Q: What does ML-r²SCAN+rVV10 give for monolayer WSSe (S side down) on NiSi2(111)?
A: The unrelaxed work of adhesion is 0.35 J m⁻².

Task: estimate the ML model of a dielectric-dependent hybrid + SOC result for K0.5Ag0.5NbO3/CaSnO3 on NaNbO3(001) (remark: this method failed a lab check).
Answer: valence band step from the second layer to the first layer 1.34 eV